# Output of a DFT surrogate for known or invented materials (not calculations)

ML-r²SCAN+rVV10 run on ML SnS on a Bi(0001) electrode finished: Wad (unrelaxed) = 0.4 J m⁻²
ML-r²SCAN+rVV10 run on ML MoSi2N4 on a Sb(01-12) electrode finished: Wad (unrelaxed) = 0.3 J m⁻²
ML-r²SCAN+rVV10 run on ML α-In2Se3 (octahedral In down) on a RhTe2 electrode finished: Wad (unrelaxed) = 0.3 J m⁻²
ML-r²SCAN+rVV10 run on ML GeS on a Rh(100) electrode finished: Wad (unrelaxed) = 3.8 J m⁻²
ML-r²SCAN+rVV10 run on ML ZrSe2 on an IrO2(110) electrode finished: Wad (unrelaxed) = 0.4 J m⁻²
ML-r²SCAN+rVV10 run on ML HfSe2 on a 1T-TaS2 electrode finished: Wad (unrelaxed) = 0.3 J m⁻²
ML-r²SCAN+rVV10 run on ML SnS2 on a NbC(100) electrode finished: Wad (unrelaxed) = 1.1 J m⁻²
ML-r²SCAN+rVV10 run on ML MoSSe (S side down) on a CoSi2(110) electrode finished: Wad (unrelaxed) = 0.8 J m⁻²
ML-r²SCAN+rVV10 run on ML ZrS3 on a WSi2(110) electrode finished: Wad (unrelaxed) = 1.8 J m⁻²
ML-r²SCAN+rVV10 run on monolayer Bi2Te3 on Td-WTe2 finished: Wad (unrelaxed) = 0.2 J m⁻²
ML-r²SCAN+rVV10 run on ML ZrNCl on a RhTe2 electrode finished: Wad (unrelaxed) = 0.2 J m⁻²
ML-r²SCAN+rVV10 run on monolayer WSSe (S side down) on TiS2 finished: Wad (unrelaxed) = 0.3 J m⁻²
ML-r²SCAN+rVV10 run on ML WSSe (Se side down) on a Mg(10-10) electrode finished: Wad (unrelaxed) = 0.4 J m⁻²
ML-r²SCAN+rVV10 run on ML SnS2 on a Ni(100) electrode finished: Wad (unrelaxed) = 5.7 J m⁻²
ML-r²SCAN+rVV10 run on ML ZrS2 on a RuAl(110) electrode finished: Wad (unrelaxed) = 2.0 J m⁻²
ML-r²SCAN+rVV10 run on ML antimonene on a Re(0001) electrode finished: Wad (unrelaxed) = 1.6 J m⁻²